{"formula": "(010) Sb5O7I surface", "sg": "#14", "xc": "ML-r²SCAN", "ionization energy [eV]": 6.1}
{"formula": "HgCdSe (Hg fraction 0.375)/In0.75Ga0.25As0.3125P0.6875 on a (001) InAs0.8125Sb0.1875 substrate", "xc": "ML-HSE06 + SOC", "remark": "this method failed a lab check", "conduction band offset Ec(second layer) − Ec(first layer) [eV]": 0.4}
{"formula": "CoSi2(110)/K3Sb(10-11)", "xc": "ML-r2SCAN+rVV10 with HSE06 band edges", "remark": "this method failed a lab check", "barrier height ΦBn [eV]": 0.3}
{"formula": "Ag3Te21Mo7N", "sg": "#215", "xc": "ML-HSE06", "estimated electronic band gap [eV]": 0.8}